ML-r²SCAN gives Ru and Zn on each other's sites in Ti2AlZn2Ga10Ru12 (P2) (charge: 0) an energy cost of swapping two nearby atoms of 0.5 eV.
ML-r²SCAN gives a pair of Rh_Ni and Ni_Rh antisite defects in Rh4NiY (Cmcm) (charge: 0) an energy cost of swapping two nearby atoms of 0.0 eV.
ML-r²SCAN predicts that a pair of Al_Nb and Nb_Al antisite defects in AlNb2 (P4_2/mnm) (charge: 0) has an energy cost of swapping two nearby atoms of 1.4 eV.
ML-r²SCAN predicts that a pair of Co_Zr and Zr_Co antisite defects in W6Co21Zr2 (Fm-3m) (charge: 0) has an energy cost of swapping two nearby atoms of 0.6 eV.